Estimates, from a fitted model

For each compound: ML-estimated highest phonon frequency [cm⁻¹]; ML-estimated formation enthalpy [eV/atom]; ML-estimated temperature of fusion [K]; ML-estimated Debye temperature [K]; ML-estimated volume per atom [Å³/atom]
Mg(CrO₃)₂: 939, -2.1, 1137, 414, 12.87
Ca₂P₀.₉₈Nb₀.₀₂O₇As: 1121, -2.8, 1538, 498, 12.80
Cs₂Sr₃Ta₂O₉: 837, -3.0, 1845, 290, 17.63
Ti0.94Mn0.06C: 636, -0.9, 3023, 893, 10.47
Cs2DyAgSb2: 201, -0.71, 1161, 140, 37.5
NbSeBr₂.₇O₀.₃: 600, -1.1, 660, 150, 28.1
Fe0.32Ga0.68N: 717, -0.50, 1839, 530, 11.43
Cs₂Mn(SO₄)₂: 1200, -2.0, 1023, 274, 16.86
Sr₂Mg₃GeH₁₄: 1774, -0.28, 907, 480, 10.77
Ca₀.₂Be₀.₈Br₂: 591, -1.4, 631, 154, 28.6
K₂BaAlGeH₃: 1300, -0.40, 883, 256, 23.0
PrBr₂F: 323, -3.0, 1021, 192, 25.0
PdS₁.₉₉Se₀.₀₁: 474, -0.27, 1026, 252, 19.03
MnO₉Sb₂Sr₃: 744, -2.5, 1846, 416, 13.22
CsCBr₀.₀₃N₀.₉₇O: 2229, -1.1, 644, 149, 21.8
CsCd2Cu: 165, -0.08, 671, 123, 31.7
Al₅Ga₂As₇: 375, -0.55, 1632, 371, 22.6
Cs₂LiHoCl₆: 282, -2.5, 1024, 195, 28.8
SrAg₂SnTe₄: 183, -0.59, 1038, 144, 31.2
Mn3MoO6: 754, -2.0, 1547, 417, 11.90
CdLa₂MnO₆: 651, -2.8, 1849, 361, 12.84
RbMnTeO₆: 813, -1.6, 1259, 324, 14.91
Hg₆Rh₃Cl₂N₃O₁₁: 1186, -0.56, 976, 183, 16.02
Sr₂Fe₀.₇Ni₀.₃TeO₆: 758, -2.3, 1758, 425, 12.46